Surrogate-model predictions

formula, symmetry, case, method, remark, result
β-gallium oxide, -, Sn_Ga–Li_i center, ML-estimated hybrid DFT (HSE06), -, pair binding energy (positive if bound) for Fermi energy at the conduction band edge -0.27 eV
4H-silicon carbide, P63mc, Cd_C–H_i center, ML-estimated hybrid DFT (HSE06), -, pair binding energy (positive if bound) for Cd_C (q = +1) + H_i (q = +1) ⇌ (Cd_C-H_i) (q = +2) 0.75 eV
α-alumina, -, Ba_Al–Fe_Al center, ML-predicted hybrid DFT (HSE06), shallow levels aren't counted, (0/1+) CTL above the VBM 1.14 eV
monoclinic hafnium oxide, -, F_O–La_Hf center, ML-predicted hybrid DFT (HSE06), -, pair binding energy (positive if bound) for Fermi level at the host's own trapped hole's level 0.08 eV
quartz (silica), P3221, Cu_Si–v_O center, ML-predicted hybrid DFT (HSE06), shallow levels aren't counted, (3−/2−) CTL above the VBM 6.34 eV